Estimates, from a fitted model

# ML-estimated hardness [gigapascals]; ML-estimated melting temperature [K]; ML-estimated formation enthalpy [eV/at.]; ML-estimated thermal conductivity [W/(m K)]
Tm3Ga5O12 is 13.9 2070 -2.9 7.0
FeCuSn is 4.06 1025 0.00 18.5
Cu6Tl5 is 2.19 661 0.09 29.7
W3B2 is 26.1 2920 -0.31 35.5
Pd4Au7 is 1.60 1434 -0.09 188
NbNi2 is 4.58 1704 -0.23 49.5
ZrAgSe2 is 1.48 1456 -1.1 1.42
Li4Gd2ZnSi2Ge is 4.16 1367 -0.55 2.03